Estimates, from a fitted model

Columns: ML-estimated modulus of elasticity [GPa]; ML-estimated ΔH_f [eV per atom]
MoCuBa2O6: 147, -2.4
ZrTe0.08S0.92Se: 58, -1.6
Cu2Ga0.04Ge0.96Se3: 56, -0.30
Fe0.97Ni0.03: 198, 0.01
Hf3K2HN3O3 (space group Cmcm, No. 63): 155, -2.2
H13P4Br3N10: 24.6, -0.47
Mn0.04Cr0.96N0.97: 424, -0.71
V2HfS7: 48.2, -1.1
In4Ti4HfN: 165, -0.63
Ta2.29Ti5.71O0.02: 75, -0.03
Ta1.18Mn1.82: 250, -0.17
RhTeSi (space group P2_1/c, No. 14): 189, -0.53
Zr0.9Y0.1O1.926 (space group Fm-3m, No. 225): 225, -3.8
La2SiTe7Cl2O19: 61, -1.9
Gd3Mg: 52, -0.12
Nb1.98N0.02SnC: 216, -0.51